This document contains no calculations or measurements, only machine-learned estimates of what each named method would give. Some random noise has been added.

The surrogate r2SCAN+rVV10 value of the work of adhesion (energy per area to part the interface into relaxed surfaces, leaving the impurity where the energy is lower) for Cu(001) on ZrO2-ended BaZrO<sub>3</sub>(001) (cubic perovskite structure) with titanium impurities at 8.0e14 cm⁻² between them (remark: this method failed a lab check: a work of adhesion's change between two substrates) is 2.6 J m-2.
As for the W_i defect at the junction of Pt<sub>2</sub>Ge (Fe2P type) and Si(111) (remark: an idealized interface), the bulk-to-interface segregation energy with surrogate DFT (r2SCAN) comes out at -2.1 eV.
Question: For gallium on the Si sublattice at the junction of PdSn<sub>3</sub> (relaxed from COD 1536193) and Si(001) (remark: an idealized interface), what is the best-site segregation energy in surrogate DFT (r2SCAN)? Answer: -0.9 eV.
Property: dopant segregation energy (positive if the dopant prefers the semiconductor interior to every interface site); system: the Hf<sub>5</sub>Ge<sub>3</sub>/Si(111) heterointerface hosting interstitial tantalum (remark: an idealized interface); surrogate DFT (r2SCAN) value: -3.5 eV.
What does surrogate DFT (r2SCAN) give for the segregation energy (negative when the best interface site is more stable than a site inside the semiconductor) of ScNi<sub>2</sub>Ga (relaxed from COD 1523490) on Si(111) with a single oxygen interstitial at the interface (remark: an idealized interface)? -1.0 eV.
We report the surrogate DFT (r2SCAN) dopant segregation energy (positive if the dopant prefers the semiconductor interior to every interface site) for an interstitial scandium atom at the interface of Be on Ge(111) (remark: an idealized interface) as -1.6 eV.
What does surrogate DFT (r2SCAN) give for the bulk-to-interface transfer energy (dopant energy at the best interface site minus that in the semiconductor) of a single titanium interstitial at the interface of PtGa<sub>2</sub> on Si(111) (remark: an idealized interface)? -1.8 eV.
If you need the interfacial work of separation for the Cu(111)-on-MoO<sub>2</sub>(010) (tugarinovite structure) interface carrying oxygen impurities at 1.4e15 cm⁻² (remark: not checked against measurements), surrogate DFT (r2SCAN) gives 1.7 J m-2.
Turning to the strontium-strontium pair (Sr_Si–Sr_Si) in zinc-blende SiGe (compositionally ordered alloy), the surrogate hybrid DFT (HSE06) pair binding energy for neutral defects (energy released on pairing) amounts to about 0.9 eV.
Density functional theory with surrogate r2SCAN+rVV10 puts the relaxed work of separation for HfO<sub>2</sub>(111) (baddeleyite structure) covered first with 8.2e14 zirconium atoms per square centimetre and then with TiN(001) (remark: this method failed a lab check: a work of adhesion's change between two substrates) at 1.96 J m-2.
The table lists the surrogate DFT (r2SCAN) solute segregation energy (energy with the dopant at its preferred interface site less that with it in the semiconductor) for palladium at an interstitial site where W<sub>5</sub>Si<sub>3</sub> meets Si(111) (remark: an idealized interface) as -1.54 eV.
